73Al2O3-19Y2O3-8Bi2O3 glass (mol%) by ML-r²SCAN (remark: a learned potential made the glass) → static dielectric constant 11.8
amorphous Al54Y31Ta15 oxide by ML-r²SCAN (remark: a learned potential made the glass) → static dielectric constant 13.6